Approximate values from a learned model for known or invented materials (not simulated directly).

Calculations on aluminum(II) oxide (AlO) (#187) with ML-r2SCAN+rVV10 yield an effective mass of electrons in the (001) plane of 0.61 m_0.
Calculations on Ca3Ti2CoNiO9 (#8) with ML-r2SCAN+U yield a largest spin magnetic moment in an atom-centered sphere of 2.48 Bohr magnetons.
Calculations on CuY2(As2O7)2 (#2) (T = 300 K) with ML-DFT (r2SCAN) yield a phonon thermal diffusivity D_ph of 1.25 mm²/s.
Calculations on cesium silver chromium oxide (CsAgCrO4) (#216) with ML-DFT (r2SCAN) yield a density ρ of 4.37 g cm⁻³.